Estimates, from a fitted model

Columns: ML-estimated Debye temperature θ_D [kelvins]; ML-estimated volume per atom [Å³ per atom]; ML-estimated formation enthalpy [eV per atom]
HoK2, 109, 57.6, 0.13
Ir$_{0.551}$Br$_{0.029}$Rh$_{0.36}$Se$_2$, 236, 19.16, -0.44
Mn$_{3.2}$Sn$_{0.8}$, 311, 15.04, -0.05
Au$_{0.1}$Pd$_{0.9}$, 264, 14.97, -0.03
BiEu, 147, 34.8, -1.06
ZrTaTiNbY, 207, 21.4, -0.05
Ru$_4$CaSi$_{12}$, 569, 14.69, -0.44
GdPd$_{0.94}$Pt$_{0.06}$Bi, 212, 24.7, -1.02
Pt$_{12}$Ce, 230, 16.42, -0.23
Be$_{13}$Tm, 893, 9.41, -0.18
Pt$_5$SiB$_2$, 240, 12.86, -0.39
PbNi$_2$Nb, 173, 15.14, -0.12
Hf6Pd2.5Al4.5, 315, 18.26, -0.61
La$_3$Ni$_2$B$_{1.5}$Ti$_{0.5}$N$_{2.9}$, 324, 14.81, -1.16
LaNi4Sb12, 271, 23.0, -0.32
Tm2Zr2O7, 513, 12.87, -3.84
VDyP$_4$, 492, 16.42, -0.88
Nb3Ge2, 432, 16.61, -0.51
hexagonal praseodymium cobalt sulfide (Pr2CoS) (space group #194), 240, 23.4, -1.14
Hf$_{0.87}$Zr$_{0.13}$N$_{0.97}$O$_{0.01}$ (space group Fm-3m, No. 225), 443, 11.59, -1.94
GaIrZr (space group F-43m, No. 216), 270, 17.07, -0.86
Ca0.9Sr0.1Bi2, 156, 31.1, -0.61
InGaSbAs, 251, 27.9, -0.24
SrSi$_2$Pt, 318, 19.74, -0.80
MgSb (space group Pbca, No. 61), 248, 27.2, -0.37
N$_3$Tc$_2$ (space group C2/m, No. 12), 549, 10.50, -0.11
InAlCuS$_4$, 297, 20.4, -0.90
Rh$_2$CaAs$_2$, 290, 17.61, -0.82
Ge$_4$Ir$_2$O, 278, 15.94, -0.57
P0.7S0.3, 232, 23.1, -0.18
Gd$_3$P$_4$Au$_3$, 248, 20.1, -1.00
PdAgInZn$_2$Se$_5$, 204, 24.0, -0.56